These calculated values have been blurred a little, so none is exact.

Going by approximate HSE06+SOC, the electron barrier from the first layer into the second for Hg0.6875Zn0.3125S0.6875Te0.3125/ZnTe on ZnTe(001) should be about 1.59 eV.
This section concerns the F interstitial complexed with substitutional Hf on the In site in InGaZnO4 (IGZO) (P2/m, alloy with ordered site occupancy) (remark: Hf_In–F_i can rearrange into a lower defect; F_i can rearrange into a lower defect), whose binding energy (positive if they attract) (between neutral defects) in approximate hybrid DFT (HSE06) is 2.5 eV.
Modelling the Ge/Si(110) heterojunction with N on an interfacial Ge or Si site (1.59×10¹⁴ atoms/cm²) (remark: another sort of site lies lower) with approximate DFT (r2SCAN), one finds that the partition energy (inside Ge less inside Si) is about 0.4 eV.
[approximate DFT (r2SCAN)] The migration barrier (in all three dimensions) for Fe(i) diffusion in bixbyite indium oxide (+2 charge state, unpaired electrons: 4) is 0.90 eV.
For the segregation energy per defect of the Co Σ5(210) grain boundary with B at interstitial site 1, approximate LDA (VASP) yields -2.27 eV.
Estimated shift of the electron barrier for the Si0.5Ge0.5/amorphous Ti0.33(Si,Ge)0.67 interface (sample 4) with Se in place of Si at site 1 of layer 3 (neighboring atoms: 3 Ge and 1 Si) (approximate r²SCAN (VASP, relaxed)): -0.47 eV.
We consider Co(i) diffusion in tetragonal strontium titanate (+3 charge state, unpaired electrons: 2) (remark: If the spin changes on the way, to 4 unpaired electrons, the barrier in HSE06 could be as low as 1.76 eV), for which the approximate DFT (r2SCAN) migration barrier (in all three dimensions) is 1.41 eV.
In the approximate r²SCAN+rVV10 with HSE06 band edges description of HfS2 on WSi2N4, the electron barrier from the lower sheet into the upper is about -1.9 eV.
Using approximate PBE0, we find that the transition level above valence band (+6/+4) for substitutional Y on the Al site complexed with substitutional C on the O site in alpha-alumina (remark: C_O–Y_Al(+6) may not be converged; C_O–Y_Al(+4) may not be converged; the host may rearrange around C_O–Y_Al(+4); the host may rearrange around C_O–Y_Al(+6)) is 1.13 eV.
The approximate r²SCAN (VASP, relaxed, force limit: 0.01) prediction for the shift of the electron barrier of the Sb-doped a-Co0.50Si0.50/Si contact (sample 4, dopant on Si site 1 in plane 2, with 4 Si neighbors) is about -0.5 eV.
For In migration by the interstitial mechanism in BN (F-43m, zinc-blende, charge +1), the migration barrier (in all three dimensions) at the approximate DFT (r2SCAN) level of theory is about 6.2 eV.
Estimated migration barrier (in all three dimensions) for Sb(i) diffusion in zinc-blende boron nitride (+3 charge state) (remark: r2SCAN's barrier changed by -0.38 eV from the smaller supercell to the larger, so it may not be converged in the cell's size) (approximate DFT (r2SCAN)): 6.66 eV.
Result for a W3Al/a-HfO2 gate stack (remark: a learned potential made the glass), approximate DFT (r2SCAN) level, unrelaxed work of separation: about 2.6 J/m².
Modelling W(i) diffusion in bixbyite indium oxide (+4 charge state) (remark: In r2SCAN a form with the displaced host atom further from the guest, or the host further rearranged, lies up to 1.2 eV below the lowest compact form; If the spin changes on the way, to 2 unpaired electrons, the barrier in r2SCAN could be as low as 1.58 eV; If the spin changes on the way, to 2 unpaired electrons, the barrier in HSE06 could be as low as 1.50 eV) with approximate hybrid DFT (HSE06), one finds that the migration barrier (in all three dimensions) is about 1.9 eV.
If you need the valence offset (film less substrate) for a film of cubic hafnium oxide (111) on orthorhombic LaOS(110), approximate r²SCAN+rVV10 with HSE06 band edges gives -3.2 eV.
